Estimated by a model fitted to DFT

Formula; Method; Remark; Work of separation [J/m²]
R-3c Ba3W2O9(11-20) on P42/mnm SnO2(101); ML-predicted r2SCAN+rVV10; -; 0.94
Pm-3m BaNbO3(100) on Fm-3m K2SiF6(110); ML-predicted r2SCAN+rVV10; this method failed a lab check: work of separation; 0.58
NbRu(101) (P4/mmm)/MgPd(110) (Pm-3m) interface; ML-predicted r2SCAN+rVV10; -; 3.58
ZrO2(110) (P21/c)/GaGeTe(0001) (R-3m) interface; ML-predicted r2SCAN+rVV10; -; 0.38